According to ML-r²SCAN, Li4Ta3NbO12 (R3) has an ε(0) of 39.3.

At the ML-r²SCAN level, K2SrV4S12 (I4/mmm) shows an ε(0) of 10.5.

According to ML-r²SCAN, Sr3Fe3NbSi2O14 (P321) has an ε(0) of 19.1.

At the ML-r²SCAN level, phosphorus(V) nitride (C2/c) shows an ε(0) of 8.5.

At the ML-r²SCAN level, ZnSnSi2O6 (C2/c) shows an ε(0) of 11.1.

At the ML-HSE06 level, calcium pyrovanadate (C2/m) shows an ε(0) of 9.9.

At the ML-r2SCAN+U and HSE06 level, MnCrInGe2BiS12 (I4/m) shows an ε(0) of 17.4.

At the ML-r²SCAN level, Ba2Ca(BO3)2 (C2/m) shows an ε(0) of 11.5.